Machine-learning estimates, not calculations

surrogate r2SCAN run on HfO2 (space group Pca21), Ba on Hf moving with a neighbouring V_Hf in charge state -6, polar orthorhombic finished: long-range migration barrier = 3 eV